Formula, Space group, System, Functional, Remark, Acceptor ionization energy (1-/0) [eV]
BaY2Si2O7F2, P-1, Al on Si's site, ML-r2SCAN with HSE06 band edges, further charges may be stable, 1.46